These calculated values have been blurred a little, so none is exact

{"formula": "monoclinic HfO2", "sg": "P21/c", "case": "complex of S substituting for O and interstitial Cu", "xc": "approximate HSE06", "remark": "a level of S_O–Cu_i may be missing", "E(+1/-1) − E_VBM [eV]": 4.75}
{"formula": "beta-SiC", "case": "one O atom in place of a host C atom immediately neighbouring C on the Si sublattice", "xc": "approximate HSE06", "remark": "at or just beyond a band edge in HSE06", "E(+1/0) − E_VBM [eV]": 1.95}